crystal	symmetry	system	functional	remark	result
two-layer CuTe	-	-	ML-r2SCAN+rVV10	this method failed a lab check	work of separation W_sep 0.344 J m-2
cubic Ba2MgWO6(100) on tetragonal Ba2HfS4(001)	-	-	ML-r2SCAN+rVV10 with HSE06 band edges	-	VBO (Ba2MgWO6 − Ba2HfS4) -1.71 eV
Hf3VGa2N2	P3m1	-	ML-DFT-r2SCAN	-	E_form -1.13 eV atom⁻¹
hexagonal Zr	P6_3/mmc, #194	Al at infinite dilution	ML-DFT-r2SCAN	-	heat of solution ΔH_sol from the pure element -0.83 eV
triclinic Be1 Hg7 Se16 Sr8	P-1, #2	-	ML-DFT-r2SCAN	-	incompressibility 31.5 GPa
tetragonal Cu2 O2 Sr1	I4_1/amd, #141	H interstitial defect	ML-r2SCAN with HSE06 band edges	further charges may be stable	(0/+1) thermodynamic transition level above the valence band edge 1.85 eV
orthorhombic Mo1 N3 Ru4	Pbam, #55	-	ML-DFT-r2SCAN	-	ρ(300 K) 26.2 micro-ohm cm
monoclinic Dy18 In3 Sb6 Zr2	Pm, #6	-	ML-DFT-r2SCAN	-	ρ(300 K) 148 micro-ohm cm